Machine-learned estimates follow: all values approximate what the named method would give, and none is a calculation or measurement. Some random noise has been added.

The entry for Si (Fd-3m) containing a substitutional Ba atom and Mn at an interstitial site as nearest neighbours records the ML-predicted HSE06 pair binding energy (neutral charge states, negative if unbound) as 2.33 eV.
For the Au(001)/GeO2(100) (rutile structure) interface after the addition of 1/4 ML of C (remark: this method failed a lab check: a work of adhesion's change between two substrates), we find the ML-predicted r2SCAN+rVV10 impurity-modified work of separation to be 0.6 J/m2.
For Be on the Si sublattice at the interface that Si(111) forms with Zr5Ge3 (Mn5Si3 type) (remark: an idealized interface), we find the ML-predicted r2SCAN interface segregation energy (referenced to the dopant inside the semiconductor, negative if the best interface site attracts it) to be -1.4 eV.
For an interstitial Li atom and Cr at an interstitial site on neighbouring sites in SrTiO3, the pair binding energy (energy of the isolated neutral defects minus that of the neutral pair) expected from ML-predicted HSE06 is 1.3 eV.
ML-predicted HSE06 | interstitial Nb adjacent to the P_Ge substitutional defect in germanium | neutral-pair binding energy (positive when the pair is more stable than its separate neutral parts) | about 1.0 eV
For the H adatom immediately neighbouring a single vanadium adatom in monolayer WSe2, we find the ML-predicted HSE06 neutral complex binding energy to be 1.01 eV.
[ML-predicted HSE06] The neutral-state binding energy for GeO2 (P3121) with Ta at a site normally held by Ge sitting right next to the Mo_i defect is about -0.3 eV.
The ML-predicted r2SCAN+rVV10 relaxed work of separation (impurity left on the energetically preferred surface) for Mo(110) bonded to SrO-ended SrTiO3(001) (cubic perovskite structure) with 4.9 atoms of O per square nanometre in between (remark: this method failed a lab check: a work of adhesion's change between two substrates) is about 1.0 J/m².
ML-predicted HSE06 neutral-pair binding energy for the Cd-on-Ge substitution and one Ru atom in place of a host Ge atom side by side in germanium: 0.30 eV.
